formula & symmetry & theory & result \\
\hline
tetragonal PtHg₆Ag₂Tl₈F₂₆ & I4/mmm & ML-r²SCAN & mh* 8 m₀ \\
tetragonal Hf₂MgBaO₆ & I4̄2m & ML-r²SCAN & mh* 2.2 m₀ \\
CoSb(SO4)2 & P-1 & ML-r2SCAN+U & mh* 7 m₀ \\
C13H11N3O5 & P21 & ML-r2SCAN+rVV10 & mh* 9 m₀ \\
Sr10Cu5W4MoO30 & I4/m & ML-r²SCAN & mh* 2.8 m₀ \\
triclinic Zn₆Fr₃AsP₂H₆ & P1 & ML-r²SCAN & mh* 1.1 m₀ \\
orthorhombic Cd₂IBrF₂ & Fddd & ML-r²SCAN & mh* 1.4 m₀ \\
YScH4IBr & R-3m & ML-r2SCAN+rVV10 & mh* 0.31 m₀ \\
BaLaY3Si3O13 & P-3 & ML-r²SCAN & mh* 7 m₀ \\
AgCu2AlGeS5 & Cc & ML-r²SCAN & mh* 1.1 m₀ \\
trigonal V₂ScCs₃O₈ & P3̄m1 & ML-r2SCAN+rVV10, averaged at 300 K & mean hole effective mass mh* 4 m₀ \\
BaCaGa4O8 & Imm2 & ML-r²SCAN & mh* 5 m₀ \\
trigonal Mg₂SrCl₆ & P3̄1m & ML-r2SCAN+rVV10 & mh* 4 m₀ \\
triclinic TaRbOAt₂Cl₂ & P1̄ & ML-r2SCAN+rVV10 & mh* 1.0 m₀ \\
tetragonal VTi₃Pb₄O₁₂ & I4mm & ML-r²SCAN & mh* 5 m₀ \\
orthorhombic Ag₂Na₄AsP & Amm2 & ML-r²SCAN & mh* 0.7 m₀ \\
monoclinic Al₄Mg₂Li₃KS₁₀ & P2₁ & ML-r2SCAN+rVV10 & mh* 4 m₀ \\
NaLiTa2Se4 & P-3m1 & ML-r²SCAN & mh* 0.7 m₀ \\
triclinic PtAgRbSe₅ & P1 & ML-r²SCAN & mh* 1.0 m₀ \\
K3NaMo2S8 & P-3m1 & ML-r2SCAN+rVV10 & mh* 1.5 m₀ \\
Mg6ScMnBi3O13 & I-42d & ML-r2SCAN+U & mh* 4 m₀ \\
Cu(OH)Br & Pbca & ML-r2SCAN+rVV10 & mh* 2.4 m₀ \\
hexagonal Pr₄NTe₃Br₃ & P6₃mc & ML-r²SCAN & mh* 1.2 m₀ \\
triclinic C₁₆H₁₃IBr₂O & P1̄ & ML-r2SCAN+rVV10 & mh* 7 m₀ \\